ML estimates for materials that may not exist (not calculations).

Formula, Symmetry, System, Method, Remark, Result
C2/m NbSb2(20-1) on P42/mnm Bi2MgO6(100), -, -, ML-r2SCAN+rVV10 with HSE06 band edges, this method failed a lab check, electron injection barrier -0.98 eV
LuPt on amorphous HfO2 with 7 O/nm² between them, -, -, ML-DFT-r2SCAN, a learned potential made the glass; this method failed a lab check, effective workfunction Φ_eff 4.05 eV
film of Fe (110) on RuB₂ (110), -, -, ML-r2SCAN+rVV10, this method failed a lab check, interfacial work of separation 4.63 J/m^2
two-layer NbFeSe₄, -, -, ML-r2SCAN+rVV10, this method failed a lab check, work of adhesion 0.356 J/m^2
LaEr₁₀Si₁₀NiGe, R3, -, ML-DFT-r2SCAN, -, formation enthalpy -0.84 eV/atom
Na2SbO2(AsO4), Cmcm, -, ML-DFT-r2SCAN, without LO-TO splitting, highest-frequency Γ mode without LO–TO splitting 932 cm⁻¹
melt-quenched amorphous (TiO₂)₀.₄₉₄(GeO₂)₀.₃₁₅(Ta₂O₅)₀.₁₂₄(SiO₂)₀.₀₆₇, -, -, ML-DFT-r2SCAN, a learned potential made the glass, static dielectric constant ε0 14.8
Al₃Sr₃SbSi₂O₁₄, P321, "neutral Sb vacancy (V_Sb), Sb-rich", ML-DFT-r2SCAN, -, E_form 11.95 eV
melt-quenched amorphous (SiO₂)₀.₇₇₅(Al₂O₃)₀.₁₅₆(CaO)₀.₀₆₉, -, -, ML-r2SCAN+rVV10, a learned potential made the glass, Young's modulus (Y) 75 GPa
nickel zinc indium sulfide (NiZn₃InS₅), P1, Ni-on-Zn antisite (Ni_Zn), ML-DFT-HSE06, further charges may be stable, acceptor level (0/-) above Ev 1.35 eV
barium strontium vanadium iodide (Ba₃SrV₂I₁₂), C2/c, -, ML-r2SCAN+U+rVV10, -, hole effective mass 11.4 m_e
NaAgGa2Te4, P-4, (101) surface, ML-RPBE, -, DFT-RPBE adsorption energy E_ads of N 1.94 eV
Cu₂GeO₃, Imm2, -, ML-DFT-r2SCAN, -, K0 83 GPa
intermetallic VMn₂Co₅, I4/mmm, -, ML-DFT-r2SCAN, -, electron-phonon resistivity at 300 K 29.0 μΩ·cm
ThZn₂ON₂, P6₃mc, -, ML-DFT-r2SCAN, -, estimated energy gap 2.00 eV
a-Ta₆₀La₄₀, -, -, ML-DFT-r2SCAN, a learned potential made the glass, formation energy per atom 0.26 eV/atom
CrAcO₄Br, P3̄m1, -, ML-DFT-r2SCAN, -, shear modulus μ 16.5 GPa
tungsten rhenium nitride (WRe₂N), P3̄m1, (101̄0) surface plane, ML-DFT (LDA), -, surface energy per unit area 3.24 J/m^2
strontium palladium phosphide (SrPd₆P₂), Pa3̄, -, ML-DFT-r2SCAN, -, ωp 2.48 eV
SrHf2Se5, C2/c, -, ML-DFT-HSE06, -, electronic contribution to the dielectric constant 7.73
bismuth scandium sulfide (BiScS₃), R3c, -, ML-DFT-r2SCAN, -, electronic contribution to the dielectric constant 9.4
aluminum tin selenide (Al₂SnSe₄), Cccm, -, ML-r2SCAN+rVV10, -, hole effective mass 0.60 m_e
K2Ta5N8, P2/c, -, ML-DFT-r2SCAN, -, shear modulus μ 82 GPa
junction between In₀.₆₂₅Ga₀.₃₇₅As₀.₁₂₅P₀.₈₇₅ and InP grown on InP(001), -, -, ML-HSE06 with spin–orbit coupling, this method failed a lab check, CBO (second layer relative to the first layer) -0.04 eV
stack with a mixed oxide of yttrium (75%) and tantalum (25%) between amorphous SiO₂ and amorphous HfO₂, -, -, ML-DFT-r2SCAN, a learned potential made the glass; this method failed a lab check; the HfO2 is largely crystalline, ΔVt -0.284 V
Ag₃Co₃Al₁₆Sc₅Hf₂ (213), P4/mmm, -, ML-DFT-r2SCAN, -, workfunction 4.14 eV
TiC/Ge (001) stack, -, -, ML-DFT-r2SCAN, -, specific interface energy γi 0.96 J/m^2
Ru, P6₃/mmc, W as a dilute alloying solute, ML-DFT-r2SCAN, -, E_sol relative to the pure solute element -0.19 eV
junction between In₀.₂₅Ga₀.₇₅As₀.₈₇₅Sb₀.₁₂₅ and In₀.₁₈₇₅Al₀.₈₁₂₅As₀.₄₃₇₅Sb₀.₅₆₂₅ grown on In₀.₆₂₅Al₀.₃₇₅As(001), -, -, ML-HSE06 with spin–orbit coupling, this method failed a lab check, VBO (first layer relative to the second layer) 0.09 eV
amorphous Mg76Al12Ta7Si5 oxide, -, -, ML-DFT-HSE06, a learned potential made the glass, estimated Eg including tail states 4.76 eV
C₁₅H₁₁IO₂S, P1̄, -, ML-DD-RSH-CAM with spin-orbit coupling, -, estimated energy gap 4.83 eV
La₂AsTe, R3̄m, -, ML-r2SCAN+rVV10, -, estimated energy gap 0.00 eV